Machine-learning estimates, not calculations

1. tetragonal Hf5Te4(100) covered by hexagonal Ti(10-11): ML-estimated r2SCAN+rVV10 work of separation W_sep 1.89 J/m^2